Predictions of a model fitted to DFT for real and hypothetical materials

ML-HSE06 with spin–orbit coupling gives the interface of Ga0.5625In0.4375As with Ga0.25Al0.75As grown on InP(001) (remark: this method failed a lab check) a hole barrier from the first layer into the second of 0.3 eV.
ML-r²SCAN with HSE06 band edges gives ScIr on an aluminum nitride (0001) substrate (remark: this method failed a lab check) an electron barrier of 2.5 eV.
ML-r²SCAN+rVV10 gives Fe(110) on PbF2(110) (fluorite structure) (remark: this method failed a lab check) a work of separation of 0.9 J/m².
ML-r²SCAN+rVV10 with HSE06 band edges predicts that S vacancy in CdSbS (C2) (in the growth that favours it most) (remark: further charges may be stable) has a formation energy with Fermi level in mid gap of 1.1 eV.
ML-r2SCAN meta-GGA predicts that amorphous 71.1SiO2·20.5Y2O3·8.4SrO (remark: a learned potential made the glass) has a formation energy of -3.3 eV/atom.
ML-r²SCAN with HSE06 band edges predicts that a V_{Zn} center in Zn2HgS3 (Cc, No. 9) (optimal growth conditions for forming the defect) (remark: further charges may be stable) has a formation energy with Fermi level in mid gap of 1.6 eV.
ML-r²SCAN+rVV10 predicts that Ca3Te2S (I4/mmm, No. 139) (remark: without LO-TO splitting) has a top optical phonon of 254 cm-1.
ML-HSE06 with spin-orbit coupling where it matters, averaged at 300 K, over all directions gives PaMnSe3 (Cmcm, No. 63) a mean hole mass in HSE06 of 1.3 mₑ.
ML-r²SCAN+rVV10 gives Ba7SrTe6Se2 (P6322) a predicted band gap of 2.1 eV.
ML-r2SCAN meta-GGA gives RhCu2O5 (C2, No. 5) a predicted band gap of 0.0 eV.
ML-r2SCAN meta-GGA gives the (100) face of RbCl (rubidium chloride) (Fm-3m, No. 225) an ionization energy of 6.4 eV.
ML-r²SCAN+rVV10 predicts that amorphous Si49Al42La9 oxynitride with 41% N (remark: a learned potential made the glass) has a formation energy of -2.3 eV/atom.
ML-r²SCAN+rVV10 predicts that bilayer Th2SiTe4 (remark: this method failed a lab check) has a work of separation of 0.29 J/m².
ML-r²SCAN+rVV10 predicts that SnNa6Br8 (Fm-3m, No. 225) has a hole mass of 2.3 m_e.
ML-r2SCAN meta-GGA gives BeLa2BaO5 (P2_1/c, No. 14) (calculated at 300 K) an isotopically pure lattice thermal conductivity of 2.0 W/(m K).
ML-r²SCAN+rVV10 predicts that the P4_2/mnm zinc fluoride (100)/Pm-3m Ca3SnO(110) interface (remark: this method failed a lab check) has a work of separation of 1.6 J/m².
ML-r²SCAN with HSE06 band edges gives PdBi2 on a zinc oxide (10-10) substrate (remark: this method failed a lab check) an electron barrier of 0.0 eV.
ML-r2SCAN meta-GGA predicts that Sn2PdBa8 (C2/m, No. 12) has a predicted band gap of 0.0 eV.
ML-r2SCAN meta-GGA gives potassium on an InAlP2(001) substrate an interface energy of -0.1 J/m².
ML-r2SCAN meta-GGA gives a (0001)-oriented OsW3Sc2 surface (P6_3/mmc, No. 194) a work function of 2.8 eV.
ML-r²SCAN+U gives Al2C2O7 (C2/c, No. 15) a bulk modulus of 131 GPa.
ML-r2SCAN meta-GGA predicts that BeCa2Li6O6 (P6_3mc, No. 186) has a predicted band gap of 5.4 eV.
ML-HSE06 hybrid DFT predicts that a V_{In} center in GaInSe3 (P-31m, No. 162) (remark: further charges may be stable) has a transition level above valence band (0/-1) of 0.7 eV.
ML-r2SCAN meta-GGA gives amorphous Hf45B27O9H19 (density 2.474 g/cm³) (remark: a learned potential made the glass) a static dielectric constant of 17.